{"compound": "C34H28CaN2O8P2", "space_group": "C2", "method": "ML-r2SCAN+rVV10 shifted to the HSE06 gap", "birefringence value (Δn) at λ = 589 nm": 0.25}
{"compound": "TlO2Na", "space_group": "Cm", "method": "ML-r2SCAN shifted to the HSE06 gap", "birefringence value (Δn) at λ = 589 nm": 0.211}
{"compound": "CeSrBa2Po2O9", "space_group": "P-1", "method": "ML-r2SCAN shifted to the HSE06 gap", "birefringence value (Δn) at λ = 589 nm": 0.047}
{"compound": "TaThCs2AsO8", "space_group": "I41/amd", "method": "ML-r2SCAN shifted to the HSE06 gap", "birefringence value (Δn) at λ = 589 nm": 0.031}
{"compound": "Fe3CaSrRa2O9", "space_group": "P63", "method": "ML-r2SCAN+U shifted to the HSE06 gap", "birefringence value (Δn) at λ = 589 nm": 0.101}
{"compound": "C16H13BrN2", "space_group": "P21", "method": "ML-r2SCAN+rVV10 shifted to the HSE06 gap", "birefringence value (Δn) at λ = 589 nm": 0.35}
{"compound": "LiAcAsH", "space_group": "P3m1", "method": "ML-r2SCAN shifted to the HSE06 gap", "birefringence value (Δn) at λ = 589 nm": 0.179}
{"compound": "Sr3MgBr8", "space_group": "C222", "method": "ML-r2SCAN+rVV10 shifted to the HSE06 gap", "birefringence value (Δn) at λ = 589 nm": 0.0199}
{"compound": "NpNaH2Cl8", "space_group": "P-1", "method": "ML-r2SCAN+rVV10 shifted to the HSE06 gap", "birefringence value (Δn) at λ = 589 nm": 0.106}
{"compound": "As2Hg2ZrO4Se2", "space_group": "I4/mmm", "method": "ML-r2SCAN shifted to the HSE06 gap", "birefringence value (Δn) at λ = 589 nm": 0.43}
{"compound": "InMnRbCl4", "space_group": "P21", "method": "ML-r2SCAN+U+rVV10 shifted to the HSE06 gap", "birefringence value (Δn) at λ = 589 nm": 0.051}
{"compound": "V2Sc24O41", "space_group": "P222", "method": "ML-r2SCAN shifted to the HSE06 gap", "birefringence value (Δn) at λ = 589 nm": 0.042}
{"compound": "Mo6TiCs8O24", "space_group": "C2/m", "method": "ML-r2SCAN shifted to the HSE06 gap", "birefringence value (Δn) at λ = 589 nm": 0.031}
{"compound": "Fr5PaTe5", "space_group": "C2/m", "method": "ML-r2SCAN shifted to the HSE06 gap", "birefringence value (Δn) at λ = 589 nm": 0.216}
{"compound": "P3N5", "space_group": "Imm2", "method": "ML-r2SCAN shifted to the HSE06 gap", "birefringence value (Δn) at λ = 589 nm": 0.148}
{"compound": "Fe2Mg7Rb3Ge4O19", "space_group": "P-1", "method": "ML-r2SCAN+U shifted to the HSE06 gap", "birefringence value (Δn) at λ = 589 nm": 0.030}
{"compound": "ordered LiI0.2Br0.8", "space_group": "I4/mmm", "method": "ML-r2SCAN+rVV10 shifted to the HSE06 gap", "birefringence value (Δn) at λ = 589 nm": 0.0030}
{"compound": "AuCuSiSe3", "space_group": "Cc", "method": "ML-r2SCAN shifted to the HSE06 gap", "birefringence value (Δn) at λ = 589 nm": 0.50}
{"compound": "TiHfLa3O7", "space_group": "P21", "method": "ML-r2SCAN shifted to the HSE06 gap", "birefringence value (Δn) at λ = 589 nm": 0.32}
{"compound": "BiTlRb2F6", "space_group": "R3", "method": "ML-r2SCAN shifted to the HSE06 gap", "birefringence value (Δn) at λ = 589 nm": 0.0113}
{"compound": "PaK2F6", "space_group": "P-31m", "method": "ML-r2SCAN shifted to the HSE06 gap", "birefringence value (Δn) at λ = 589 nm": 0.0128}
{"compound": "Co3Nb2O8", "space_group": "P21/c", "method": "ML-r2SCAN+U shifted to the HSE06 gap", "birefringence value (Δn) at λ = 589 nm": 0.081}
{"compound": "MoRuRbO5", "space_group": "P1", "method": "ML-r2SCAN shifted to the HSE06 gap", "birefringence value (Δn) at λ = 589 nm": 1.42}
{"compound": "NaCo4P3O12", "space_group": "Pnnm", "method": "ML-r2SCAN+U shifted to the HSE06 gap", "birefringence value (Δn) at λ = 589 nm": 0.0182}
{"compound": "In6Fe5Ag4Sn2S20", "space_group": "P-1", "method": "ML-r2SCAN shifted to the HSE06 gap", "birefringence value (Δn) at λ = 589 nm": 0.237}
{"compound": "W2Nb3LuO14", "space_group": "Cc", "method": "ML-r2SCAN+rVV10 shifted to the HSE06 gap", "birefringence value (Δn) at λ = 589 nm": 0.31}
{"compound": "V4SrO10", "space_group": "Pnna", "method": "ML-r2SCAN+U shifted to the HSE06 gap", "birefringence value (Δn) at λ = 589 nm": 0.27}
{"compound": "Bi2Au3K3", "space_group": "R-3m", "method": "ML-r2SCAN+rVV10 shifted to the HSE06 gap", "birefringence value (Δn) at λ = 589 nm": 0.58}
{"compound": "SnCoSr2GeTe5S", "space_group": "P-1", "method": "ML-r2SCAN shifted to the HSE06 gap with spin–orbit coupling", "birefringence value (Δn) at λ = 589 nm": 0.67}
{"compound": "La2SbO5", "space_group": "Pc", "method": "ML-r2SCAN+rVV10 shifted to the HSE06 gap", "birefringence value (Δn) at λ = 589 nm": 0.081}
{"compound": "CeAsO4Cl", "space_group": "P3c1", "method": "ML-r2SCAN shifted to the HSE06 gap", "birefringence value (Δn) at λ = 589 nm": 0.165}
{"compound": "GaAsOSe", "space_group": "P21", "method": "ML-r2SCAN shifted to the HSE06 gap", "birefringence value (Δn) at λ = 589 nm": 0.58}